Surrogate-model predictions

Within ML-predicted HSE, the Te_P–Nb_In pair in zinc-blende InP (space group F-43m) (remark: shallow levels aren't counted) is found to have a transition level above valence band (+3/+2) of 0.23 eV. The Se_O–Lu_Ge pair in rutile GeO2 (space group P42/mnm) was studied in ML-predicted HSE (remark: shallow levels aren't counted), where its transition level above valence band (+5/+3) equals 0.34 eV. Within ML-estimated HSE, B on Hf's site next to interstitial N in monoclinic HfO2 (space group P21/c) (remark: shallow levels aren't counted) is found to have a transition level above valence band (0/-2) of 3.07 eV. Within ML-r²SCAN, V_Al-mediated Sr_Al diffusion in corundum Al2O3 (space group R-3c) (q=-4) is found to have a migration barrier of 2.6 eV. The Cr_i–Ga_N pair in wurtzite GaN (space group P63mc) was studied in ML-estimated HSE, where its binding energy (positive if they attract) (Ga_N(-1) + Cr_i(0) → Ga_N–Cr_i(-1)) equals 2.01 eV. The Co_i–V_Si pair in 4H-SiC was studied in ML-predicted HSE, where its binding energy (positive if they attract) (v_Si(-3) + Co_i(0) → v_Si–Co_i(-3)) equals 3.77 eV. Within ML-HSE, the La_Zn–Ge_Zn pair in zincite (ZnO) (remark: shallow levels aren't counted) is found to have a transition level above valence band (+3/+2) of 1.93 eV. The V_Si–C_O pair in α-quartz SiO2 was studied in ML-predicted HSE (remark: shallow levels aren't counted), where its transition level below conduction band (0/-1) equals 3.2 eV. Within surrogate HSE, the V_C–B_C pair in cubic C (space group Fd-3m) (remark: shallow levels aren't counted) is found to have a transition level above valence band (+1/0) of 0.94 eV. Within ML-predicted HSE, the Cu_i–W_Zr pair in monoclinic ZrO2 is found to have a binding energy (positive if they attract) (between neutral defects) of 0.7 eV. The Se_N–Nb_Al pair in 2H-AlN was studied in ML-HSE (remark: shallow levels aren't counted), where its transition level above valence band (+3/+2) equals 2.24 eV. The N_i–Al_Si pair in diamond cubic Si (space group Fd-3m) was studied in ML-HSE, where its binding energy (positive if they attract) (between neutral defects) equals 1.64 eV. Co_i migration in zinc-blende GaAs (space group F-43m) (q=+3) was studied in surrogate HSE, where its migration barrier equals 1.2 eV. Within ML-predicted HSE, the Ni_i–Co_i pair in diamond-cubic Ge is found to have a binding energy (positive if they attract) (between neutral defects) of 0.11 eV. Within surrogate r²SCAN, Sc_i migration in β-Ga2O3 (space group C2/m) (q=+1) is found to have a migration barrier of 1.12 eV. The Sc_Si–As_Si pair in beta-Si3N4 was studied in ML-predicted HSE, where its binding energy (positive if they attract) (As_Si(+1) + Sc_Si(-1) → As_Si–Sc_Si(0)) equals 0.74 eV. Within ML-estimated HSE, P on Mg's site next to interstitial Mn in MgO (space group Fm-3m) is found to have a binding energy (positive if they attract) (P_Mg(+3) + Mn_i(+3) → P_Mg–Mn_i(+6)) of -2.12 eV. Within estimated HSE, the Ni_i–Zn_Sr pair in tetragonal SrTiO3 is found to have a binding energy (positive if they attract) (Zn_Sr(0) + Ni_i(+2) → Zn_Sr–Ni_i(+2)) of 0.68 eV. Within estimated HSE, the Se_i–Cr_i pair in 2H-WSe2 (remark: shallow levels aren't counted) is found to have a transition level above valence band (+2/+1) of 0.76 eV. Ge on Y's site next to In on Y's site in cubic Y2O3 (space group Ia-3) was studied in ML-predicted HSE (remark: shallow levels aren't counted), where its transition level above valence band (-1/-2) equals 5.13 eV. Within surrogate HSE, the Cr_i–S_O pair in monoclinic ordered Hf0.5Zr0.5O2 (space group Pc) (an ordered alloy) is found to have a binding energy (positive if they attract) (S_O(0) + Cr_i(-2) → S_O–Cr_i(-2)) of 0.58 eV. Within ML-estimated HSE, the Si_Zn–Lu_Zn pair in zinc-blende ZnTe is found to have a binding energy (positive if they attract) (Lu_Zn(+1) + Si_Zn(0) → Lu_Zn–Si_Zn(+1)) of 0.38 eV.